Machine-learning estimates, not calculations

At the estimated HSE06 level, the Zr_Ge–N_O center in argutite (GeO2) shows an E_bind (energy released on pairing) for Fermi level at the conduction band minimum of -0.22 eV.
According to ML-HSE06, Cu on Be's site next to Hf on Be's site in wurtzite BeO in P63mc has an E_bind (energy released on pairing) for Cu_Be^1- + Hf_Be^2- -> (Cu_Be-Hf_Be)^3- of 0.17 eV.
According to estimated HSE06, the Si self-interstitial paired with a vanadium substitutional in diamond cubic Si has an E_bind (energy released on pairing) for vanadium_Si^1- + Si_i^0 -> (vanadium_Si-Si_i)^1- of 2.06 eV.
At the ML-estimated HSE06 level, Fe on Ti's site next to Mg on Ti's site in rutile TiO2 in P42/mnm shows an E_bind (energy released on pairing) for Fe_Ti^1+ + Mg_Ti^0 -> (Fe_Ti-Mg_Ti)^1+ of 0.37 eV.
According to ML-estimated HSE06, the H_i–W_Al center in wurtzite AlN in P63mc, No. 186 has an E_bind (energy released on pairing) for W_Al^1+ + H_i^1- -> (W_Al-H_i)^0 of 1.45 eV.
At the surrogate HSE06 level, Ag on B's site next to Fe on B's site in h-BN in P63/mmc shows an E_bind (energy released on pairing) for Ag_B^1- + Fe_B^0 -> (Ag_B-Fe_B)^1- of 1.1 eV.
At the estimated HSE06 level, the Sn_Zr–N_O center in ZrSiO4 in I41/amd, No. 141 shows an E_bind (energy released on pairing) for neutral pair from neutral constituents of 0.27 eV.
According to surrogate HSE06, the V_Si–Se_C center in 4H-SiC has an E_bind (energy released on pairing) for Se_C^0 + V_Si^2- -> (Se_C-V_Si)^2- of 5.54 eV.
At the ML-HSE06 level, the Ga_W–As_S center in 2H-WS2 in P63/mmc, No. 194 shows an E_bind (energy released on pairing) for As_S^1- + Ga_W^2- -> (As_S-Ga_W)^3- of -0.81 eV.
At the ML-HSE06 level, Hf on Al's site next to interstitial Na in alpha-Al2O3 in R-3c shows an E_bind (energy released on pairing) for Hf_Al^1+ + Na_i^1+ -> (Hf_Al-Na_i)^2+ of -0.3 eV.
According to ML-predicted HSE06, Al on Si's site next to O on N's site in beta-Si3N4 in P63/m has an E_bind (energy released on pairing) for Fermi level at the valence band maximum of 0.7 eV.
According to ML-predicted HSE06, Sc on La's site next to Si on La's site in hexagonal La2O3 in P-3m1 has an E_bind (energy released on pairing) for Sc_La^1+ + Si_La^1+ -> (Sc_La-Si_La)^2+ of 0.36 eV.
According to ML-predicted HSE06, Ca on In's site next to Sn on In's site in bixbyite In2O3 in Ia-3 has an E_bind (energy released on pairing) for Ca_In^0 + Sn_In^1+ -> (Ca_In-Sn_In)^1+ of 0.22 eV.
At the surrogate HSE06 level, a vanadium interstitial paired with a S-on-O substitution in MgO in Fm-3m, No. 225 shows an E_bind (energy released on pairing) for S_O^0 + vanadium_i^0 -> (S_O-vanadium_i)^0 of 0.42 eV.
According to estimated HSE06, the Co_i–Co_i center in zinc-blende SiGe (ordered arrangement of the alloy atoms) has an E_bind (energy released on pairing) for Co_i^0 + Co_i^1+ -> (Co_i-Co_i)^1+ of 0.26 eV.
At the surrogate HSE06 level, the Mn_i–Mg_Y center in cubic Y2O3 in Ia-3, No. 206 shows an E_bind (energy released on pairing) for Mg_Y^1- + Mn_i^2+ -> (Mg_Y-Mn_i)^1+ of 1.31 eV.
At the estimated HSE06 level, the Mo_i–Co_i center in 2H-MoS2 shows an E_bind (energy released on pairing) for Fermi level in the middle of the gap of -0.05 eV.
At the estimated HSE06 level, the H_i–C_i center in Ge-I shows an E_bind (energy released on pairing) for C_i^0 + H_i^1+ -> (C_i-H_i)^1+ of 1.91 eV.
According to ML-predicted HSE06, the Na_i–Sn_Cu center in cuprite (Cu2O) has an E_bind (energy released on pairing) for Sn_Cu^1- + Na_i^1+ -> (Sn_Cu-Na_i)^0 of 0.75 eV.
At the ML-predicted HSE06 level, the Mo_Ti–Ge_Sr center in tetragonal TiSrO3 shows an E_bind (energy released on pairing) for Fermi level at the conduction band minimum of 0.26 eV.
At the ML-HSE06 level, Ag on Ga's site next to Be on Ga's site in zinc-blende GaAs in F-43m shows an E_bind (energy released on pairing) for Ag_Ga^0 + Be_Ga^1- + h⁺ -> (Ag_Ga-Be_Ga)^0 of 0.18 eV.
According to ML-estimated HSE06, the V_N–S_N center in sinoite (Si2N2O) has an E_bind (energy released on pairing) for S_N^1+ + V_N^1+ -> (S_N-V_N)^2+ of -0.44 eV.
According to estimated HSE06, the I_O–C_Hf center in baddeleyite-type HfO2 has an E_bind (energy released on pairing) for C_Hf^4- + I_O^1- -> (C_Hf-I_O)^5- of 3.24 eV.
At the ML-estimated HSE06 level, the C_i–As_Se center in 2H-WSe2 shows an E_bind (energy released on pairing) for neutral pair from neutral constituents of 1.77 eV.
According to estimated HSE06, B on Zn's site next to In on Zn's site in zinc-blende ZnSe in F-43m has an E_bind (energy released on pairing) for B_Zn^1- + In_Zn^1+ -> (B_Zn-In_Zn)^0 of 0.57 eV.
According to estimated HSE06, the F_N–Cl_N center in alpha-GaN has an E_bind (energy released on pairing) for neutral pair from neutral constituents of 0.82 eV.
According to ML-estimated HSE06, the Si_As–Sc_B center in cubic BAs in F-43m, No. 216 has an E_bind (energy released on pairing) for Sc_B^0 + Si_As^1- + h⁺ -> (Sc_B-Si_As)^0 of 0.19 eV.
At the ML-estimated HSE06 level, the Cu_i–Al_C center in cubic diamond (C) shows an E_bind (energy released on pairing) for neutral pair from neutral constituents of 4.29 eV.
According to estimated HSE06, the Cd_Ce–C_O center in ceria (CeO2) in Fm-3m, No. 225 has an E_bind (energy released on pairing) for neutral pair from neutral constituents of 4.85 eV.
According to ML-HSE06, the W_Sn–C_O center in rutile SnO2 in P42/mnm, No. 136 has an E_bind (energy released on pairing) for C_O^2+ + W_Sn^2+ -> (C_O-W_Sn)^4+ of -0.78 eV.
At the surrogate HSE06 level, the Y_Zr–Ni_Zr center in baddeleyite (ZrO2) shows an E_bind (energy released on pairing) for neutral pair from neutral constituents of 0.87 eV.
At the surrogate HSE06 level, the N_O–Cd_Hf center in ZrHfO4 in Pc, No. 7 (ordered arrangement of the alloy atoms) shows an E_bind (energy released on pairing) for neutral pair from neutral constituents of 2.99 eV.